Surrogate-model predictions

cubic Co2MnGa(110)/cubic LaPd3(100) stack
functional: ML-r²SCAN+rVV10
work of separation: 3.6 J/m²